ML estimates for known or invented materials (not simulated directly)

ML-DFT-r2SCAN gives Mg₄Ta₇NbZn₃N₁₈ (C2/c, no. 15) a hole effective mass of 0.87 mₑ.
ML-r2SCAN with hybrid band edges predicts that amorphous Sr0.6Nd0.4O0.87N0.22 on GaN (remark: a learned potential made the glass; this method failed a lab check; 4f levels left out) has a CBO (Sr₀.₆Nd₀.₄O₀.₈₇N₀.₂₂ relative to GaN) of 0.42 eV.